Estimates from a network trained on simulations (not first-principles results):

[ML-r²SCAN+rVV10 with HSE06 band edges] monolayer SnS2 on Au(110) (remark: this method failed a lab check): electron barrier = 0.16 eV
[ML-DFT-r2SCAN] W-Ni metallic glass (45 at.% Ni, balance W) (remark: a learned potential made the glass; the modulus is about 15% above a fully relaxed glass's): Young's modulus = 192 GPa
[ML-r²SCAN+rVV10 with HSE06 band edges] monolayer SnS2 on Ti3C2Cl2 (remark: this method failed a lab check): electron barrier = 0.25 eV
[an ML model of the study of a defect (r²SCAN, against HSE06's band edges)] BeTeAsP (Cc), Te on As's site (remark: further charges may be stable): defect's formation energy in mid-gap, under the growth that favours it = 0.71 eV